Output of a DFT surrogate for known or invented materials (not calculations)

When a stack of two Bi2Te2S monolayers is calculated with ML-r2SCAN+rVV10 (remark: this method failed a lab check), the W_sep is 0.289 J m⁻².
We ran ML-r2SCAN+rVV10 on a neutral magnesium vacancy (V_{Mg}) in Y6MgS8 (Fm-3m) (Mg-rich conditions) and found that its formation energy is 1.14 eV.
We ran ML-r2SCAN+rVV10 on C10H8O2S (Ima2) and found that its electron effective mass m* is 5.0 m0.
We ran ML-DFT-r2SCAN on the (010) facet of AgClF2 (Ama2) and found that its ionization potential is 7.64 eV.